Estimates, from a fitted model

Columns: ML-estimated band gap [eV]; ML-estimated thermal conductivity λ [W/(cm K)]; ML-estimated compression modulus [GPa]
Sr3SeO2 = 3.8, 0.0460, 69
AlInN2 = 2.9, 0.275, 170
Cd12Si17B8O58 = 5.4, 0.0295, 130
Hg2SiSe2S2 = 2.1, 0.0055, 40
Ba2CoWO5.9Cl0.1 = 2.5, 0.0273, 140
SrSnGeO5 = 4.3, 0.0322, 110
Gd2OCl4 = 5.6, 0.0113, 51
Ag2HgZrS4 = 1.8, 0.0051, 50
Na3GeSb5O15 = 3.7, 0.0331, 120
NdEuAgS3 = 1.9, 0.0118, 57
TaTiN3 = 1.3, 0.072, 240
NdSe3 = 1.0, 0.077, 50
Cu1.15Al0.85Se1.9 = 2.5, 0.0231, 70
R3 Li2ZrWO6 = 4.0, 0.0343, 120
AgTbGeO4 = 3.3, 0.0198, 110
VWO5 = 1.6, 0.0381, 35